{"compound": "NbSeCl₃", "space_group": "P2/c", "system": "hydrogen atom occupying a chlorine lattice site, in the growth that favours it most", "method": "ML-r²SCAN+rVV10 with HSE06 band edges", "remark": "further charges may be stable", "formation energy ΔEf with the Fermi level at the center of the bandgap [eV]": 1.5}
{"compound": "AlRhS₃", "space_group": "R3̄", "system": "fluorine atom occupying a sulfur lattice site, in the growth that favours it most", "method": "ML-r²SCAN with HSE06 band edges", "remark": "further charges may be stable", "formation energy ΔEf with the Fermi level at the center of the bandgap [eV]": 1.6}
{"compound": "ScAl₃N₄", "space_group": "Amm2", "system": "beryllium atom occupying an aluminum lattice site", "method": "an ML model of the study of a defect (r²SCAN, against HSE06's band edges, with one trapped carrier's self-interaction removed)", "remark": "further charges may be stable", "E_f(defect) at EF = (EV + EC)/2 for the most favorable chemical potentials [eV]": 1.4}
{"compound": "ZnGa₄As₄S", "space_group": "R3m", "system": "tin atom occupying an arsenic lattice site, in the growth that favours it most", "method": "ML-r²SCAN with HSE06 band edges", "remark": "further charges may be stable", "formation energy ΔEf with the Fermi level at the center of the bandgap [eV]": 0.7}
{"compound": "Y₂(CO₃)₃", "space_group": "I2₁3", "system": "cobalt atom occupying an yttrium lattice site, in the growth that favours it most", "method": "ML-r²SCAN with HSE06 band edges", "remark": "further charges may be stable", "formation energy ΔEf with the Fermi level at the center of the bandgap [eV]": 0.5}
{"compound": "MgZnAs₂", "space_group": "P2₁2₁2₁", "system": "nitrogen atom occupying an arsenic lattice site, in the growth that favours it most", "method": "ML-r²SCAN with HSE06 band edges", "remark": "further charges may be stable", "formation energy ΔEf with the Fermi level at the center of the bandgap [eV]": 2.3}
{"compound": "In2VO4(AsO4)", "space_group": "Pmma", "system": "interstitial V, in the growth that favours it most", "method": "ML-r²SCAN with HSE06 band edges", "remark": "further charges may be stable", "formation energy ΔEf with the Fermi level at the center of the bandgap [eV]": 2.5}
{"compound": "SiSe₂", "space_group": "P6₃/mmc", "system": "boron atom occupying a silicon lattice site, in the growth that favours it most", "method": "ML-r²SCAN+rVV10 with HSE06 band edges", "remark": "further charges may be stable", "formation energy ΔEf with the Fermi level at the center of the bandgap [eV]": 1.1}